Estimates, from a fitted model

SmAs4H6C6 has an ML-estimated volume per atom of 15.32 Å³ at room temperature.
CsGa3Se2Cl6O6 has an ML-estimated volume per atom of 22.5 Å³ at room temperature.
LaTaV2O9 has an ML-estimated volume per atom of 14.69 Å³ at room temperature.
KFe$_{4}$Ge$_{2}$S$_{12}$ has an ML-estimated volume per atom of 24.7 Å³ at room temperature.
EuCuS$_{2}$ has an ML-estimated volume per atom of 19.60 Å³ at room temperature.
Cs$_{3}$Ca$_{3}$AlSb$_{4}$ has an ML-estimated volume per atom of 38.4 Å³ at room temperature.
SrCdS2 has an ML-estimated volume per atom of 23.2 Å³ at room temperature.
AsMo$_{2}$O$_{8}$ has an ML-estimated volume per atom of 13.81 Å³ at room temperature.
IrI3 has an ML-estimated volume per atom of 32.0 Å³ at room temperature.
K2Pt3S4 (Fmmm) has an ML-estimated volume per atom of 23.3 Å³ at room temperature.
CsLu(MoS$_{4}$)$_{2}$ has an ML-estimated volume per atom of 28.7 Å³ at room temperature.
BaAsH7N2O4 has an ML-estimated volume per atom of 11.49 Å³ at room temperature.
Ca2Sn5Sb5F has an ML-estimated volume per atom of 26.8 Å³ at room temperature.
TiBe2Cu3Si2As6O20 has an ML-estimated volume per atom of 13.04 Å³ at room temperature.
NaZn5ErSe3S4 has an ML-estimated volume per atom of 22.9 Å³ at room temperature.
K$_{3}$Cr$_{3}$Ge$_{2}$N$_{13}$ has an ML-estimated volume per atom of 16.92 Å³ at room temperature.